Surrogate-model predictions

formula & space group & system & functional & remark & CBM-referenced depth of ε(+1/-1) [eV] \\
\hline
zinc-blende GaAs & F-43m & one Na atom in an interstitial position and one As atom in place of a host Ga atom on neighbouring sites & ML-estimated HSE06 & shallow levels aren't counted & 0.03 \\